Surrogate-model predictions

Calculations on a C–W defect pair (CGa–WGa) in beta-Ga₂O₃ with ML-estimated HSE06 yield a pair binding energy (positive if bound) for (C_{Ga}-W_{Ga})³⁺ formed from C_{Ga}⁺ + W_{Ga}²⁺ of 0.12 eV.